Formula	Space group	Case	Theory	Result
monoclinic Sr₃Y₃Ni₉Ge₂Pt	P2/c	-	ML-r2SCAN+rVV10	interband contribution to ε2 at 0.5 eV 71
hexagonal Ni₆Sn₅As₂ (0001) surface	P6̄2m	-	ML-DFT (r2SCAN)	direction-averaged surface stress (tensile positive) 1.87 N/m
AgCr2O6	P-1	-	ML-r2SCAN+U and HSE06	optical anisotropy Δn 0.386
monoclinic Y₂SiO₅	C2/c	point defect Pd_Si	ML-r2SCAN, against HSE06's band edges	distance of the deepest charge transition level from the closer band edge 2.92 eV